a-WSrHf (atomic ratio W:Sr:Hf = 52:26:22) was studied in ML-r2SCAN (remark: a learned potential made the glass), where its formation energy per atom equals 0.41 eV/atom.
Within ML-r2SCAN, the (105) surface plane of tetragonal ThCo<sub>4</sub>Zn<sub>2</sub> intermetallic [I4/mmm] is found to have a surface energy σ of 1.63 J/m2.
CoTaO4 [I41md] (at 300 K) was studied in ML-r2SCAN+U, where its lattice contribution to thermal conductivity in the isotopically pure limit equals 13.8 W/m-K.
The (100) surface of Sr4TeSe2S [I-42m] (from the bulk band edges) was studied in ML-r2SCAN+rVV10, where its ionization energy equals 4.79 eV.
tetragonal Be<sub>2</sub>GeCeN<sub>4</sub> [I-4] was studied in ML-r2SCAN, where its clamped-ion dielectric permittivity ε(∞) equals 7.92.
Within ML-r2SCAN, rhombohedral Na<sub>3</sub>CuF<sub>6</sub> (sodium copper fluoride) [R-3] is found to have a CBM effective mass of 31 mₑ.
VSiTe3 [R-3m] was studied in ML-HSE06, where its clamped-ion dielectric permittivity ε(∞) equals 11.1.
Within ML-r2SCAN+rVV10 with HSE06 band edges, the hexagonal BN(0001)/Sb<sub>2</sub>Se<sub>3</sub>(100) interface is found to have a ΔE<sub>v</sub> (BN relative to Sb<sub>2</sub>Se<sub>3</sub>) of -1.34 eV.
Within ML-r2SCAN with HSE06 band edges, H in an interstitial position (H<sub>i</sub>) in hexagonal cadmium selenide [P6<sub>3</sub>mc] (defect formation energy minimized over growth conditions) (remark: further charges may be stable) is found to have a defect formation energy E^f for a mid-gap Fermi level of 1.43 eV.
Within an ML model of a learned potential, amorphous Sb83Gd17 oxide is found to have a mass density of 4.60 g/cm³.
The (110) surface of NbCoSn [F-43m] was studied in an ML model of the study of adsorption in HSE06 (starting from r2SCAN+rVV10's structures), where its energy of adsorption of CO from the Heyd–Scuseria–Ernzerhof (HSE06) functional equals -2.63 eV.
trigonal palladium disulfide [P-3m1] was studied in ML-r2SCAN and r2SCAN+rVV10, where its clamped-ion dielectric permittivity ε(∞) equals 24.5.